At the ML-r2SCAN level, the (0001) surface plane of rhombohedral Sc₃Hf₄N₈ (R3̄m) shows a vacuum work function of 6.11 eV.